Estimates, from a fitted model

compound | ML-estimated band gap [eV]
K2Sn(AsO3)2 3.8
SrAgAsS$_4$ 2.3
Li6Te10Si 1.0
Co$_{0.4}$Fe$_{1.6}$O$_3$ 1.8
Sc$_{0.2}$Ga$_{0.8}$N 3.6
Cs1.9Rb0.1Te2Br3I3 1.6
CdGa1.88Al0.12O4 3.6
Ti$_{0.92}$Fe$_{0.08}$H$_8$N$_2$F$_5$ 3.5